Estimates for ideal, clean interfaces

{"compound": "CsCl-type ThTe(110)/antiperovskite Ti3AlC(100)", "method": "estimated r²SCAN+rVV10", "ideal work of separation [J/m^2]": 2.14}
{"compound": "interface between Ru(0001) and MoSi2(101)", "method": "estimated r²SCAN+rVV10", "remark": "this method has passed no lab check, and failed one on pairs that react", "ideal work of separation [J/m^2]": 4.6}
{"compound": "P6/mmm TaB2(0001) on P63/m Nb3S4(10-10)", "method": "estimated r²SCAN+rVV10", "ideal work of separation [J/m^2]": 2.52}
{"compound": "interface between Sb(0001) and N-terminated Ta2N(0001)", "method": "estimated r²SCAN+rVV10", "remark": "this method has passed no lab check, and failed one on pairs that react", "ideal work of separation [J/m^2]": 0.42}
{"compound": "I41md TaAs(103) on Cmcm NaAlF4(010)", "method": "estimated r²SCAN+rVV10", "remark": "this method failed a lab check: work of separation", "ideal work of separation [J/m^2]": 0.22}
{"compound": "Cmcm CrB(021) on I41/amd TbPO4(110)", "method": "estimated r²SCAN+rVV10", "remark": "this method failed a lab check: work of separation", "ideal work of separation [J/m^2]": 1.68}
{"compound": "orthorhombic Zr3AlN(001)/β-WP2(021)", "method": "estimated r²SCAN+rVV10", "ideal work of separation [J/m^2]": 3}
{"compound": "fcc Pd(111)/orthorhombic NiGe(001)", "method": "estimated r²SCAN+rVV10", "ideal work of separation [J/m^2]": 3.46}
{"compound": "Al3Sc(111) on TaSi2(10−11) (C40 structure)", "method": "estimated r²SCAN+rVV10", "remark": "this method has passed no lab check, and failed one on pairs that react", "ideal work of separation [J/m^2]": 2.81}
{"compound": "Im-3m V(110) on R-3m Bi2Te3(0001)", "method": "estimated r²SCAN+rVV10", "remark": "this method failed a lab check: work of separation", "ideal work of separation [J/m^2]": 2.11}
{"compound": "hcp Er(0001)/hexagonal ZrB2(10-11)", "method": "estimated r²SCAN+rVV10", "ideal work of separation [J/m^2]": 3.22}
{"compound": "tetragonal GeO2(101)/orthorhombic MgB4(001)", "method": "estimated r²SCAN+rVV10", "ideal work of separation [J/m^2]": 3.6}
{"compound": "interface between In(101) and C49-type TiSi2(010)", "method": "estimated r²SCAN+rVV10", "remark": "this method has passed no lab check, and failed one on pairs that react", "ideal work of separation [J/m^2]": 1.63}
{"compound": "P-3m1 Ta2C(0001) on Pm-3m LaMg(111)", "method": "estimated r²SCAN+rVV10", "ideal work of separation [J/m^2]": 2.63}
{"compound": "Td-WTe2(001)/hexagonal LaCu2(10-11)", "method": "estimated r²SCAN+rVV10", "ideal work of separation [J/m^2]": 1.12}
{"compound": "hexagonal MgB2(10-11)/hexagonal CdSe(0001)A", "method": "estimated r²SCAN+rVV10", "remark": "this method failed a lab check: work of separation", "ideal work of separation [J/m^2]": 0.95}
{"compound": "hexagonal Pt2B(0001)/monoclinic SrBi2O4(100)", "method": "estimated r²SCAN+rVV10", "remark": "this method failed a lab check: work of separation", "ideal work of separation [J/m^2]": 0.67}
{"compound": "orthorhombic BaPdS2(110)/cubic K2Se(111)", "method": "estimated r²SCAN+rVV10", "ideal work of separation [J/m^2]": 0.42}
{"compound": "orthorhombic InS(100)/tetragonal BaWO4(001)", "method": "estimated r²SCAN+rVV10", "ideal work of separation [J/m^2]": 0.28}
{"compound": "cubic Sr3SnO(110)/cubic TiN(100)", "method": "estimated r²SCAN+rVV10", "ideal work of separation [J/m^2]": 0.61}
{"compound": "P63/mmc Co(0001) on F-43m TaRuSb(110)", "method": "estimated r²SCAN+rVV10", "remark": "this method failed a lab check: work of separation", "ideal work of separation [J/m^2]": 3.81}
{"compound": "I41/amd Mo2N(001) on F-43m TaRuSb(110)", "method": "estimated r²SCAN+rVV10", "remark": "this method failed a lab check: work of separation", "ideal work of separation [J/m^2]": 3.1}
{"compound": "I-42d CdGeAs2(100) on Ibam SiSe2(010)", "method": "estimated r²SCAN+rVV10", "ideal work of separation [J/m^2]": 0.29}
{"compound": "tetragonal TaO2(110)/cubic Rb2O(110)", "method": "estimated r²SCAN+rVV10", "remark": "this method failed a lab check: work of separation", "ideal work of separation [J/m^2]": 1.48}